Estimates, from a fitted model

At 300 K, Li₆Co₈O₁₁ has an ML-estimated band gap of 1.9 eV.
At 300 K, Rh₂MnSi₀.₅₅Sb₀.₄₅ has an ML-estimated elastic modulus of 160 gigapascals.
At 300 K, hexagonal Ge₀.₅Ag₀.₅ (space group P6₃/mmc) has an ML-estimated linear coefficient of thermal expansion of 17.0 10⁻⁶/K.
At 300 K, C0.92O0.08 has an ML-estimated band gap of 1.7 eV.
At 300 K, LiPrBi4O8 (F-43m) has an ML-estimated bulk modulus B of 62 GPa.
At 300 K, La₀.₁₅Eu₀.₈₅B₀.₄₈Pt₃ has an ML-estimated bulk modulus B of 200 GPa.
At 300 K, SmBiO₃ has an ML-estimated bulk modulus B of 55 GPa.
At 300 K, Er₀.₇₅Mo₀.₂₅ has an ML-estimated bulk modulus B of 61 GPa.
At 300 K, Ga₂SnTe₂.₈₂O₀.₁₈ has an ML-estimated band gap of 0.71 eV.
At 300 K, Fe₄P₆N₁₂O has an ML-estimated band gap of 2.4 eV.
At 300 K, Hf5Ge4 has an ML-estimated highest phonon frequency of 33.2 meV.
At 300 K, Fe₂.₁₅Co₅Si₁.₉Ge₀.₁ has an ML-estimated Debye temperature of 525 K.
At 300 K, YN₅ has an ML-estimated formation enthalpy of -0.13 eV/atom.
At 300 K, TbY₃Fe₄O₁₂ has an ML-estimated highest phonon frequency of 83.9 meV.
At 300 K, CaSm₁₂Zn₂S₉N₈ has an ML-estimated band gap of 2.0 eV.
At 300 K, RbHgSI has an ML-estimated volume per atom of 35.2 Å³.